These calculated values have been blurred a little, so none is exact.

The value we adopt for the approximate r2SCAN+rVV10 with HSE06 band edges hole barrier from the lower sheet into the upper of a vertical LaOCl/InSe heterostructure of monolayers (remark: this method failed a lab check: barrier for holes) is about 1.58 eV.
We consider the complex formed by Si-site P and a N-site vacancy in β-Si3N4 (remark: P_Si–v_N can rearrange into a lower defect), for which the approximate PBE0 binding energy (positive if they attract) (P_Si(+1) + v_N(-1) → P_Si–v_N(0)) is 2.20 eV.
For vacancy-assisted diffusion of substitutional Ta on Ti sites in hcp Ti, we find the approximate r2SCAN meta-GGA vacancy formation energy to be about 2.22 eV.
In the approximate HSE06 hybrid DFT description of H migration by the interstitial mechanism in ZrO2 (P42/nmc, tetragonal, charge +1), the migration barrier (in all three dimensions) is about 0.6 eV.
The approximate r2SCAN with HSE06 band edges functional places the electron barrier for the interface between ErZn12 and 6H-SiC(0001) (remark: this method failed its lab check; 4f levels left out) at 0.90 eV.
For Sb in place of As or P at the interface of In0.5Ga0.5As on InP(001) (1.43×10¹⁴ per cm²), the segregation energy (from the interior of In0.5Ga0.5As) expected from approximate r2SCAN meta-GGA is 0.0 eV.
Turning to Al migration by the vacancy mechanism in TiO2 (I41/amd, anatase, on Ti's site, paired with a vacancy of Ti, charge -5) (remark: The guest and the vacancy have formal charges of one sign, so they may repel, and be kept together only by the definition), the approximate HSE06 hybrid DFT migration barrier (within the (1 0 -1) plane) amounts to 2.00 eV.
For the energy relative to the main interface site (in place of Si, in the first atomic layer of Si) for an interfacial Sn_Ge or Sn_Si defect in the Ge/Si(110) heterostructure (1.59×10¹⁴ atoms/cm²), the approximate r2SCAN meta-GGA value is 0.11 eV.
This section concerns N on O's site next to Sn on In's site in InGaZnO4 (P2/m, an ordered alloy) (remark: N_O–Sn_In(+5) may not be converged), whose metastable transition level above valence band (+5/+4) in approximate r2SCAN meta-GGA is 0.62 eV.
Here the lowest energy found relative to the nearest pair (charge +1, 3.85 Å apart) for Ga on Si's site next to S on Si's site in diamond cubic Si (Fd-3m) is given by approximate r2SCAN meta-GGA as 0.82 eV.
Our approximate r2SCAN meta-GGA estimate of the top of the highest hop in which the guest moves for Fe migration by the vacancy mechanism in YOF (R-3m, rhombohedral, on Y's site, paired with a vacancy of Y, charge -3, unpaired electrons: 5) is about 3.09 eV.
With approximate HSE06 + spin-orbit coupling, the hole barrier from the first layer into the second for the interface of GaSb with Al0.25Ga0.75As0.25Sb0.75 on GaSb(001) is 0.2 eV.
